Estimates from a network trained on simulations for real and hypothetical materials

ML-r²SCAN run on Al1 Ga2 Ir2 S2 Ti1 (space group I4/mmm) finished: R(550 nm) = 43.2 %
ML-r²SCAN run on Y2Au4ZnGe3 (space group P-4m2) finished: N(EF) = 0.312 per eV per atom